Surrogate-model predictions

Task: estimate the surrogate HSE06 hybrid DFT result for the Hf_i–W_Hf center in monoclinic hafnium(IV) oxide [P21/c].
Answer: binding energy (positive if bound) for W_Hf^0 + Hf_i^2+ → (W_Hf–Hf_i)^2+ 1.29 eV